Estimates, from a fitted model

Table. ML-estimated fundamental band gap [electron-volts].
PrBi2TeClO7 is 2.58
Ho3InS6 is 2.15
Si0.06Ge0.94 is 0.78
H0.2F1.8 is 5.30
CdTe2C2N2 is 2.91
GaAs0.79P0.21 is 1.68
AgBC4O8 is 3.34
NaZn4(BO3)3 is 2.49